Machine-learning estimates, not calculations

According to ML-estimated r2SCAN+rVV10, the PdGe(101)/TaAs2(10-1) interface has a work of separation W_sep of 2.11 J m⁻².

According to ML-estimated r2SCAN+rVV10, the Mo2C(010)/Sb2TeSe2(0001) interface (remark: this method failed a lab check: work of separation) has a work of separation W_sep of 1.68 J m⁻².

At the ML-estimated r2SCAN+rVV10 level, I4/m Ti4O5(100) on I-42d MgSiAs2(110) (remark: this method failed a lab check: work of separation) shows a work of separation W_sep of 1.4 J m⁻².

At the ML-estimated r2SCAN+rVV10 level, the Nb3Pt(110)/Cu(110) interface shows a work of separation W_sep of 4.44 J m⁻².